Estimated by a model fitted to DFT

[estimated r2SCAN+rVV10] ThSe(100) [Fm-3m] on top of ErMg(100) [Pm-3m]: separation work = 1.49 J/m²